Output of a DFT surrogate for possibly hypothetical materials (not calculations).

ML-r2SCAN+D4 gives TlCuV2Se4 in P21/m an estimated band gap of 0.00 eV.

ML-DFT (r2SCAN) predicts that the (10-10) surface of CuFeO2 in P63/mmc (from the bulk band edges) has an ionization potential of 5.33 eV.

ML-RPBE predicts that a (110)-oriented surface of strontium nickel ruthenium oxide Sr16Ni15RuO48 in C2/c has an adsorption energy of O by RPBE of 2.13 eV.

ML-r2SCAN+rVV10 with HSE06 band edges predicts that CaMg2Bi2(0001) with a ZrH2(112) overlayer, fit 2 (remark: this method failed a lab check) has an electron barrier of 0.34 eV.

ML-r2SCAN+rVV10 with HSE06 band edges predicts that tetragonal BaTiO3(100)/rhombohedral MoS2(0001) has a valence offset (film less substrate) of -1.20 eV.

ML-DFT (r2SCAN) predicts that ZrTiLi in P4/mmm has a formation energy of 0.12 eV/atom.

ML-HSE06+SOC gives the Ge0.90625Si0.09375/Al0.3125Ga0.6875As0.875Sb0.125 heterojunction grown on Si0.53125Ge0.46875(001) (remark: this method failed a lab check) a hole barrier from the first layer into the second of 0.45 eV.

ML-DFT (r2SCAN) gives a single copper impurity atom in face-centered cubic elemental silver a heat of solution from its element of 0.42 eV.